Si(111)–YTe interface, with interfacial Ge by ML-r2SCAN with HSE06 band edges (remark: this method failed a lab check) => electron barrier 0.40 eV